According to ML-PBEsol, ScHfN2 in P3m1 has a ρ(300 K) of 16.6 μΩ cm.
According to ML-r2SCAN, SrAuSn3 in I4mm has a ρ(300 K) of 24.0 μΩ cm.
At the ML-r2SCAN level, Sc8Cr2CoB6N in Pmmn shows a ρ(300 K) of 93 μΩ cm.
At the ML-r2SCAN level, CaGa2Sn2Au10 in P21/m shows a ρ(300 K) of 31.4 μΩ cm.
At the ML-r2SCAN level, HfZrC2 in R-3m shows a ρ(300 K) of 14.8 μΩ cm.
At the ML-r2SCAN level, MgPd6Zn2 in P42/mnm shows a ρ(300 K) of 6.8 μΩ cm.
At the ML-r2SCAN level, Nb2AlSiGe in C222 shows a ρ(300 K) of 26.1 μΩ cm.
At the ML-PBEsol + spin-orbit coupling level, MnSnC2 in P-42m shows a ρ(300 K) of 29.5 μΩ cm.